Machine-learning estimates, not calculations

[ML-predicted HSE06] wurtzite AlN, oxygen-zinc pair (O_i–Zn_Al): pair binding energy (positive means attraction) for Zn_Al× + O_i• → (Zn_Al–O_i)• = 0.66 eV
[ML-HSE06] orthorhombic HfO2 (Pca2_1), interstitial vanadium paired with interstitial hydrogen: pair binding energy (positive means attraction) for H_i• + vanadium_i•• → (H_i–vanadium_i)••• = -0.28 eV
[ML-HSE06] wurtzite GaN, lithium-sulfur pair (Li_i–S_N): pair binding energy (positive means attraction) for S_N• + Li_i• → (S_N–Li_i)•• = -0.42 eV
[ML-estimated HSE06] cubic CeO2, yttrium-tin pair (Y_Ce–Sn_Ce): pair binding energy (positive means attraction) for Sn_Ce′ + Y_Ce′ → (Sn_Ce–Y_Ce)′′ = 0.06 eV
[estimated r2SCAN] zinc-blende ZnSe, vacancy-assisted diffusion of substitutional indium on zinc sites, -1 charge state: migration barrier = 1.54 eV
[ML-estimated HSE06] beta-Ga2O3 (C2/m), C on Ga's site next to N on O's site: pair binding energy (positive means attraction) for C_Ga• + N_O•••• → (C_Ga–N_O)••••• = 1.01 eV
[ML-predicted HSE06] α-quartz SiO2 (P3_221), oxygen-silicon pair (O_i–Si_O) (remark: shallow levels aren't counted): double acceptor level (2-/-) above E_v = 6.11 eV
[ML-HSE06] wurtzite ZnO (P6_3mc), phosphorus-fluorine pair (P_Zn–F_O): pair binding energy (positive means attraction) for F_O• + P_Zn• → (F_O–P_Zn)•• = -0.26 eV
[ML-r2SCAN] rock-salt TiN, vacancy-assisted diffusion of substitutional scandium on nitrogen sites: migration barrier = 4.14 eV
[ML-estimated HSE06] monoclinic InGaZnO4 (P2/m), fluorine-zirconium pair (F_i–Zr_In), modeled as an ordered alloy: pair binding energy (positive means attraction) for neutral pair from neutral constituents = 2.63 eV
[ML-estimated HSE06] α-CaF2, tin-silicon pair (Sn_Ca–Si_Ca): pair binding energy (positive means attraction) for Si_Ca× + Sn_Ca× → (Si_Ca–Sn_Ca)× = 1.27 eV
[ML-estimated r2SCAN] diamond-cubic Ge, bromine interstitial migration, -1 charge state: migration barrier = 1.17 eV
[surrogate HSE06] 2H-WSe2, strontium-molybdenum pair (Sr_W–Mo_W): pair binding energy (positive means attraction) for Mo_W× + Sr_W′′ → (Mo_W–Sr_W)′′ = -0.1 eV
[ML-estimated HSE06] 4H-SiC, platinum-gallium pair (Pt_C–Ga_Si): pair binding energy (positive means attraction) for E_F at the VBM = 2.27 eV
[estimated HSE06] C (Fd-3m), interstitial Co next to interstitial F (remark: shallow levels aren't counted): acceptor level (-/0) above E_v = 4.88 eV
[surrogate HSE06] alpha-Al2O3 (R-3c), As on Al's site next to a vacancy of O: pair binding energy (positive means attraction) for As_Al•• + V_O•• → (As_Al–V_O)•••• = -1.57 eV
[estimated HSE06] cubic CdTe, silicon-germanium pair (Si_Cd–Ge_Cd): pair binding energy (positive means attraction) for Ge_Cd× + Si_Cd× → (Ge_Cd–Si_Cd)× = 0.31 eV
[ML-HSE06] diamond cubic Si, copper-carbon pair (Cu_i–C_i) (remark: shallow levels aren't counted): acceptor level (-/0) above E_v = 0.8 eV
[ML-predicted HSE06] anatase (TiO2), chromium-beryllium pair (Cr_i–Be_i): pair binding energy (positive means attraction) for neutral pair from neutral constituents = 0.25 eV
[ML-HSE06] bixbyite In2O3, lithium-zinc pair (Li_i–Zn_In): pair binding energy (positive means attraction) for Zn_In× + Li_i• → (Zn_In–Li_i)• = 0.39 eV
[ML-estimated r2SCAN] YF3 (Pnma), N migration by the interstitial mechanism, orthorhombic, charge -1: migration barrier = 0.8 eV
[ML-estimated HSE06] α-BeO, interstitial vanadium paired with tellurium substituting for oxygen (remark: shallow levels aren't counted): double acceptor level (2-/-) above E_v = 8.91 eV
[estimated HSE06] 2H-MoS2 (P63/mmc), Ge on Mo's site next to Mg on Mo's site: pair binding energy (positive means attraction) for E_F at the CBM = -1.42 eV
[ML-HSE06] zinc-blende GaP (F-43m), Sn on Ga's site next to Ti on Ga's site: pair binding energy (positive means attraction) for neutral pair from neutral constituents = 0.74 eV
[surrogate HSE06] cubic Y2O3 (Ia-3), nitrogen-magnesium pair (N_O–Mg_Y): pair binding energy (positive means attraction) for Mg_Y′ + N_O•••• → (Mg_Y–N_O)••• = 2.55 eV
[ML-predicted r2SCAN] fluorite-type NiSi2, vacancy-assisted diffusion of substitutional silver on nickel sites: migration barrier = 3.63 eV
[estimated HSE06] hexagonal La2O3 (P-3m1), niobium-carbon pair (Nb_La–C_O) (remark: shallow levels aren't counted): double acceptor level (2-/-) above E_v = 4.36 eV
[ML-HSE06] tetragonal SrTiO3 (I4/mcm), C on Sr's site next to interstitial Fe: pair binding energy (positive means attraction) for C_Sr••• + Fe_i••• → (C_Sr–Fe_i)•••••• = 0.79 eV
[ML-estimated HSE06] monoclinic ZrO2 (P2_1/c), iron-hafnium pair (Fe_i–Hf_Zr): pair binding energy (positive means attraction) for Hf_Zr× + Fe_i× → (Hf_Zr–Fe_i)× = 0.04 eV
[ML-predicted HSE06] zinc-blende GaSb (F-43m), As on Ga's site next to S on Sb's site: pair binding energy (positive means attraction) for E_F at midgap = 0.76 eV
[ML-estimated r2SCAN] MgO (Fm-3m), P migration by the interstitial mechanism, rock-salt, charge +5: migration barrier = 3.38 eV
[ML-HSE06] ZB GaAs, nitrogen-sulfur pair (N_i–S_As): pair binding energy (positive means attraction) for neutral pair from neutral constituents = 1.53 eV